Surrogate-model predictions

With ML-predicted r2SCAN, we obtain for Fe migration by the interstitial mechanism in Cu2O in Pn-3m (cuprite, charge +1) a migration barrier of 0.45 eV.
With ML-predicted HSE06, we obtain for Sr diffusing interstitially in diamond-cubic Si in Fd-3m, no. 227 (q = +2) a migration barrier of 1.55 eV.
Calculations on P migration by the interstitial mechanism in SiGe in F-43m (ordered zinc-blende, charge +3) with ML-estimated HSE06 yield a migration barrier of 1.23 eV.
With ML-estimated r2SCAN, we obtain for Mo migration by the interstitial mechanism in InP in F-43m (zinc-blende, charge +4) a migration barrier of 1.9 eV.
With surrogate r2SCAN, we obtain for V_Si-mediated Zn_Si diffusion in 3C-SiC in F-43m, no. 216 (q = +2) a migration barrier of 4.65 eV.
Calculations on I migration by the interstitial mechanism in LiTaO3 in R3c (rhombohedral, charge -1) with ML-estimated r2SCAN yield a migration barrier of 1.1 eV.
Calculations on Hf migration by the interstitial mechanism in In2O3 in Ia-3 (bixbyite, charge +2) with ML-estimated HSE06 yield a migration barrier of 2.04 eV.
Calculations on Bi diffusing interstitially in zinc-blende ZnS in F-43m, no. 216 (q = +1) with ML-predicted HSE06 yield a migration barrier of 0.88 eV.
With ML-predicted r2SCAN, we obtain for V_Ta-mediated S_Ta diffusion in rock-salt TaC in Fm-3m, no. 225 a migration barrier of 5.04 eV.
With ML-predicted r2SCAN, we obtain for vanadium migration by the vacancy mechanism in C in Fd-3m (diamond-cubic, on C's site, paired with a vacancy of C, charge -2) a migration barrier of 7.1 eV.
Calculations on V_Au-mediated Mo_Au diffusion in fcc Au in Fm-3m, no. 225 with estimated r2SCAN yield a migration barrier of 1.03 eV.
Calculations on V_N-mediated Ba_N diffusion in rock-salt ZrN in Fm-3m, no. 225 with ML-predicted r2SCAN yield a migration barrier of 3.71 eV.
With estimated HSE06, we obtain for vacancy-mediated vanadium diffusion on the Ge sublattice in diamond-cubic Ge in Fd-3m, no. 227 (q = -2) a migration barrier of 1.4 eV.
With ML-estimated r2SCAN, we obtain for Na diffusing interstitially in bixbyite Y2O3 in Ia-3, no. 206 (q = +1) a migration barrier of 1.43 eV.
Calculations on Sb diffusing interstitially in θ-Al2O3 in C2/m, no. 12 (q = +1) with ML-predicted r2SCAN yield a migration barrier of 0.49 eV.
With ML-r2SCAN, we obtain for Si diffusing interstitially in monoclinic ZrO2 in P21/c, no. 14 (q = +2) a migration barrier of 2.45 eV.
Calculations on Zr diffusing interstitially in zinc-blende CdTe in F-43m, no. 216 (q = +2) with surrogate r2SCAN yield a migration barrier of 1.22 eV.
Calculations on Pd diffusing interstitially in zinc-blende BAs in F-43m, no. 216 (q = 0) with estimated r2SCAN yield a migration barrier of 1.24 eV.
With ML-estimated r2SCAN, we obtain for P diffusing interstitially in bulk 2H-MoS2 in P63/mmc, no. 194 (q = +1) a migration barrier of 0.92 eV.
Calculations on C diffusing interstitially in wurtzite AlN in P63mc, no. 186 (q = 0) with ML-r2SCAN yield a migration barrier of 1.64 eV.
Calculations on As migration by the vacancy mechanism in Rh in Fm-3m (fcc, on Rh's site, paired with a vacancy of Rh) with surrogate r2SCAN yield a migration barrier of 1.4 eV.
With ML-r2SCAN, we obtain for Ti diffusing interstitially in zinc-blende ZnTe in F-43m, no. 216 (q = 0) a migration barrier of 1.11 eV.
Calculations on N migration by the interstitial mechanism in HfSiO4 in I41/amd (zircon-type, charge +1) with surrogate r2SCAN yield a migration barrier of 1.87 eV.
With estimated HSE06, we obtain for Ti diffusing interstitially in orthorhombic Si2N2O in Cmc21, no. 36 (q = 0) a migration barrier of 0.83 eV.